Within ML-DFT-r2SCAN, Mg3Y3Zn4 (space group Imma) is found to have an absorption of a small sphere in water (400 to 700 nm) of 20 μm²/μm³. Ca2IrPt3Si4 (space group P-4m2) was studied in ML-DFT-r2SCAN, where its absorption of a small sphere in water (400 to 700 nm) equals 22 μm²/μm³. Ga5Zr (space group C2/m) was studied in ML-DFT-r2SCAN, where its absorption of a small sphere in water (400 to 700 nm) equals 8.3 μm²/μm³. Within ML-DFT-r2SCAN, Co3Tl2Se2 (space group R-3m) is found to have an absorption of a small sphere in water (400 to 700 nm) of 14 μm²/μm³.